Estimates from a network trained on simulations for materials that may not exist:

ML-r2SCAN+U+rVV10 predicts that PbPO3F·2H2O in P-1, no. 2 has a hole mass of 3.8 m_e. ML-DD-RSH-CAM predicts that H(i) in AlIn7P8 in F-43m, no. 216 (remark: further charges may be stable) has a transition level above valence band (+1/0) of 1.38 eV. ML-r2SCAN+rVV10 predicts that hexagonal BaAgSb (10-12) on top of orthorhombic ScGe2 (010) (remark: this method failed a lab check) has a work of separation of 1.49 J/m². ML-r2SCAN+rVV10 predicts that cubic CdS (100) on top of hexagonal Si3N4 (10-10) (remark: this method failed a lab check) has a work of separation of 1.53 J/m².